Formula	Symmetry	Case	Method	Remark	Charge-state transition level (+1/0) under the CBM [eV]
CuGeNi<sub>3</sub>	#162	V<sub>Ni</sub>	ML-HSE	further charges may be stable	0.9
Cd<sub>4</sub>BeS<sub>5</sub>	#82	Al<sub>Be</sub>	ML-HSE	further charges may be stable	0.0
TaRuAs	#216	S<sub>As</sub>	ML-r²SCAN with HSE06 band edges	further charges may be stable	0.0
AcS2	Ia-3d	Te on S's site	ML-r²SCAN with HSE06 band edges	further charges may be stable	1.5